Surrogate-model predictions.

ML-r²SCAN run on NaScS2O8 in C2/m, no. 12 finished: average lattice thermal conductivity κ_L at 300 K without isotope scattering (Boltzmann transport equation, r2SCAN) = 1.5 W/mK
ML-r²SCAN run on amorphous SiO2–HfO2 dielectric stack incorporating an interlayer of sodium oxide (remark: a learned potential made the glass; this method failed a lab check; the HfO2 is largely crystalline) finished: threshold voltage shift = -1.63 V